Estimates, from a fitted model

For each compound: ML-estimated volume per atom [Å³]; ML-estimated thermal conductivity k [W m⁻¹ K⁻¹]; ML-estimated formation enthalpy [eV atom⁻¹]; ML-estimated linear thermal expansion coefficient [10⁻⁶/K]
Eu2B5IO9, 13.22 3.3 -2.8 12.3
Ta3Al2O, 14.57 4.9 -0.9 7.8
SH19C11F4, 9.21 2.3 -0.32 30.6
VFe7, 11.92 20 -0.03 11.5
Cs2KSrF6, 21.6 1.0 -3.2 30.0
Ba2P2Ge, 29.5 1.3 -1.0 13.4
P2C11Se4F4, 17.64 2.5 -0.14 26.2
B3ClCsK2O2, 21.0 1.4 -1.7 24.2
CaSe18O2F15, 20.6 0.9 -1.1 28.6
Yb3Zn22, 16.44 29 -0.26 20.3
Cs4CoMoC8O8F3, 18.18 1.4 -1.5 20.6
LiTeBrO5, 14.17 1.9 -1.0 25.7
InHg7S6Cl4.3Br0.7, 25.6 0.41 -0.57 26.7
BaHgTeO3F3 (P-1), 15.64 0.9 -2.1 18.1
Sb5Hg9I6, 33.4 0.47 -0.20 26.7
CsBaTa3O9, 15.39 1.7 -3.1 7.7
LiTlSe2O8, 13.36 2.0 -1.0 18.8
In3H3N2S (C2/c), 16.09 4.9 -0.23 15.0
K2Lu3Sn2As5, 26.9 1.6 -0.9 16.0
K2LiPO4, 14.14 1.3 -2.6 25.0
DyTaSe2F6, 18.66 1.7 -3.0 16.8
Ba6Na2Sb2Ru2O17, 14.37 1.9 -2.3 13.1
Te14I5F5, 30.9 0.67 -0.54 23.7
Na2H4WS6, 19.58 1.3 -0.57 27.5